{"formula": "As5 Cu4 Y2", "sg": "No. 139", "xc": "ML-r2SCAN", "reflectance (633 nm) [%]": 50.3}
{"formula": "Fe6 Ge2 In7", "sg": "No. 227", "xc": "ML-r2SCAN", "reflectance (633 nm) [%]": 59.4}